| crystal | method | remark | estimated band gap energy by the Tauc method [eV] |
|---|---|---|---|
| 74HfO2·13.5ZrO2·8.3MgO·4.2Al2O3 glass | ML-r²SCAN with HSE06's shift | a learned potential made the glass; this method failed a lab check | 5.43 |
| In6Si48Te46 glass | ML-r²SCAN with HSE06's shift | a learned potential made the glass; this method failed a lab check | 0.99 |